Output of a DFT surrogate:

ML-r2SCAN with HSE06's shift gives a-W0.29Se0.71 (remark: a learned potential made the glass; this method failed a lab check) a predicted Tauc bandgap Eg of 1.8 eV.
ML-r2SCAN+rVV10 predicts that ordered Ag2SbTe0.5Se0.5 [P-6m2, hexagonal] has a bulk modulus K of 72 GPa.
ML-r2SCAN with hybrid band edges gives an amorphous Ba0.7Ga0.3O0.99N0.11 gate dielectric on single-layer WSe2 (remark: a learned potential made the glass; this method failed a lab check) a conduction-band offset (insulator minus the semiconductor) of 2.1 eV.
ML-DFT-r2SCAN predicts that Re3TaZr2 [P3m1, trigonal] has a predicted E_gap of 0.0 eV.
ML-DFT-r2SCAN gives Ag2Zn5N2Cl6 [P-1, triclinic] a bulk modulus K of 37 GPa.
ML-DFT-r2SCAN gives CrBaCsH6 [P3m1, trigonal] an effective mass of holes of 35 m_e.
ML-DFT-r2SCAN gives Ru3GaY3LaO15 [P2_1, monoclinic] (300 K) an isotopically pure lattice thermal conductivity of 2.9 W m⁻¹ K⁻¹.
ML-DFT-r2SCAN predicts that a (100)-oriented Ru4YAs12 surface [Im-3, cubic] has a γ_surf of 1.1 J m-2.
ML-DFT-r2SCAN gives ZnMg30SrO32 [P4/mmm, tetragonal] (remark: without LO-TO splitting) a highest optical phonon frequency at Γ of 668 cm-1.
ML-r2SCAN+rVV10 gives Gd4As3 [Fmm2, orthorhombic] an enthalpy of formation of -1.5 eV/atom.
ML-DFT-r2SCAN gives Co6Ca3SiGe2C3 [P1, triclinic] an enthalpy of formation of -0.3 eV/atom.
ML-evGW0 predicts that Pu3URb3S8 [R-3m, rhombohedral] has a predicted E_gap of 1.6 eV.
ML-DFT-r2SCAN predicts that MnSiAsSe [I4/m, tetragonal] has a predicted E_gap of 0.0 eV.
ML-DD-RSH-CAM gives an O vacancy (VO) in Ga2Ra3O6 [I4/mmm, tetragonal] (remark: further charges may be stable) a (+/0) donor level above the valence band of 3.2 eV.
ML-r2SCAN with HSE06's shift predicts that amorphous 38MgO-35HfO$_2$-27SiO$_2$ (mol%) (remark: a learned potential made the glass; this method failed a lab check) has a predicted Tauc bandgap Eg of 5.9 eV.
ML-DFT-r2SCAN gives Cu15Sb6Te8S6 [Cm] an electron-phonon resistivity at 300 K of 92 μΩ cm.